Estimated by a model fitted to DFT

We ran ML-estimated HSE06 hybrid DFT on the Ag_Al-Sn_Al associate in α-Al2O3 (R-3c) and found that its association energy (energy released on pairing) for Ag_Al¹⁻ + Sn_Al¹⁺ -> (Ag_Al-Sn_Al)⁰ is 0.68 eV.
We ran surrogate HSE06 hybrid DFT on the La_Ga-Ni_i associate in beta-Ga2O3 (C2/m) and found that its association energy (energy released on pairing) for La_Ga⁰ + Ni_i¹⁺ -> (La_Ga-Ni_i)¹⁺ is 0.07 eV.
When the N_O-Na_Hf associate in monoclinic HfO2 (P21/c) is calculated with ML-predicted HSE06 hybrid DFT, the association energy (energy released on pairing) for N_O¹⁺ + Na_Hf³⁻ -> (N_O-Na_Hf)²⁻ is 1.41 eV.
We ran ML-predicted HSE06 hybrid DFT on the Mg_Si-Pt_C associate in 4H-CSi (remark: shallow levels aren't counted) and found that its transition level ε(1+/0) measured from the VBM is 0.96 eV.